Calculated results with some random noise added

MgO [Fm-3m], Li on Mg's site next to Na on Mg's site
functional: approximate HSE06
pairing energy for Li_Mg[0] + Na_Mg[−] -> (Li_Mg-Na_Mg)[−] (positive if bound): 0.64 eV

monoclinic ZrO2 [P21/c], Mg on Zr's site next to N on O's site
functional: approximate HSE06
pairing energy for neutral defects (positive if bound): 3.31 eV

GaN, complex formed by a magnesium dopant on a gallium site and interstitial beryllium
functional: approximate HSE06
pairing energy for Mg_Ga[−] + Be_i[2+] -> (Mg_Ga-Be_i)[+] (positive if bound): 1.11 eV

alpha-Al2O3, complex formed by a carbon dopant on an aluminum site and a nitrogen dopant on an oxygen site
functional: approximate HSE06
remark: C_Al–N_O(+4) has rearranged away from the named sites
pairing energy for C_Al[+] + N_O[3+] -> (C_Al-N_O)[4+] (positive if bound): 2.5 eV